Estimates for ideal, clean interfaces

Ni (001)/TiSi (110) interface
functional: ML-estimated r²SCAN+rVV10
remark: this method has passed no lab check, and failed one on pairs that react
work of separation: 4.45 J/m²

P4/mmm NbIr(110) on Pca21 CoAsS(010)
functional: ML-estimated r²SCAN+rVV10
remark: this method failed a lab check: work of separation
work of separation: 3.37 J/m²

Ge (100) covered by NiF2 (100)
functional: ML-estimated r²SCAN+rVV10
work of separation: 0.62 J/m²

P63/mmc CuS(0001) on Pm-3m FeNi3(111)
functional: ML-estimated r²SCAN+rVV10
work of separation: 2.57 J/m²

Im-3m K(100) on P-3m1 Er2O2Se(0001)
functional: ML-estimated r²SCAN+rVV10
remark: this method failed a lab check: work of separation
work of separation: 0.6 J/m²

Pnma MoGe2(001) on I4/mcm TiSb2(101)
functional: ML-estimated r²SCAN+rVV10
work of separation: 2.25 J/m²

ScRh3 (100) covered by LaPt2 (111)
functional: ML-estimated r²SCAN+rVV10
work of separation: 4.11 J/m²

LiAlSi (100) covered by MgGeAs2 (001)
functional: ML-estimated r²SCAN+rVV10
work of separation: 2.83 J/m²

ZrRh3 (110) covered by Ir2Si (100)
functional: ML-estimated r²SCAN+rVV10
work of separation: 4.79 J/m²

ScSi (001) covered by Pt2Si (101)
functional: ML-estimated r²SCAN+rVV10
work of separation: 2.87 J/m²

GaGeTe (0001) covered by Y2C (10-14)
functional: ML-estimated r²SCAN+rVV10
remark: this method failed a lab check: work of separation
work of separation: 1.15 J/m²

Al3Sc (111)/N-ended tungsten carbide-structured TaN (10−12) interface
functional: ML-estimated r²SCAN+rVV10
remark: this method has passed no lab check, and failed one on pairs that react
work of separation: 2.91 J/m²

TiAlN2 (001) [rock salt (100)] covered by NbSe3 (001)
functional: ML-estimated r²SCAN+rVV10
work of separation: 1.48 J/m²

Re (10-10) covered by ZrSi2 (001)
functional: ML-estimated r²SCAN+rVV10
work of separation: 3.97 J/m²

In(101) on V-ended V3Si(111) (A15 structure)
functional: ML-estimated r²SCAN+rVV10
remark: this method has passed no lab check, and failed one on pairs that react
work of separation: 2.89 J/m²

SnS2 (0001) covered by fcc Co (100)
functional: ML-estimated r²SCAN+rVV10
remark: this method failed a lab check: work of separation
work of separation: 2.51 J/m²